Estimated by a model fitted to DFT

Calculations on CuPd(110) in contact with V-terminated SrVO3(001) with ML-estimated r2SCAN+rVV10 (remark: this method has passed no lab check, and failed one on pairs that react) yield a work of separation W_sep of 1.47 J/m^2.